ML estimates for possibly hypothetical materials:

ML-r2SCAN+rVV10 with HSE06 band edges predicts that I41/amd MoB(001) on Pc Ag2ZnSiS4(010) (remark: this method failed a lab check) has a φBn of 1.30 eV. ML-r2SCAN+rVV10 with HSE06 band edges gives P-3m1 PtSe2(0001) on Fm-3m LiCl(100) (remark: this method failed a lab check) a φBn of 4.61 eV.